Within ML-r2SCAN meta-GGA, Sc2Mg2AgAuZn2 (space group P-4m2) is found to have a heat of formation of -0.41 eV/atom. a-Ba–N–H (62 at.% Ba, 16 at.% N and 22 at.% H, mass density 1.985 g cm⁻³) was studied in ML-r2SCAN meta-GGA (remark: a learned potential made the glass), where its total dielectric constant (electronic + ionic) equals 15.8. A (1 0 0)-oriented surface of orthorhombic BaZnHg₁₆P₄Se₁₆ (space group P222₁) (from the bulk band edges) was studied in ML-r²SCAN+rVV10, where its IP equals 5.23 eV. A (1 1 6)-oriented surface of tetragonal Sr₃Si₂O₇ (space group I4/mmm) (from the bulk band edges) was studied in ML-HSE06 hybrid DFT, where its IP equals 5.45 eV. Cl on the O site (Cl_{O}) in monoclinic Ra₂As₃O₈ (space group P2₁) (under the most favorable growth conditions for the defect) was studied in ML-r²SCAN with HSE06 band edges (remark: further charges may be stable), where its midgap formation energy equals 1.55 eV. largely disordered BaPt on a-ZrO₂ was studied in ML-r2SCAN meta-GGA (remark: a learned potential made the glass; this method failed a lab check), where its gate electrode EWF equals 3.51 eV. Within ML-r2SCAN meta-GGA, amorphous Mo36B57Al7 (remark: a learned potential made the glass) is found to have a mass density (ρ) of 7.07 g/cm3. MnGeO3 (space group P21/c) was studied in ML-r²SCAN+rVV10, where its hole effective mass equals 13.1 m_e.